Estimates from a network trained on simulations for real and hypothetical materials

1. SSbZr2 in R3m: ML-DFT (r2SCAN) formation energy -1.2 eV atom⁻¹
2. BaIr6Mn2Sn8Sr3 in Cmmm: ML-DFT (r2SCAN) formation energy -0.5 eV atom⁻¹
3. Br2F8HgRhTl4 in R3: ML-r²SCAN+rVV10 formation energy -1.6 eV atom⁻¹
4. RbCsCuF4 in Cmcm: ML-r²SCAN+U formation energy -2.5 eV atom⁻¹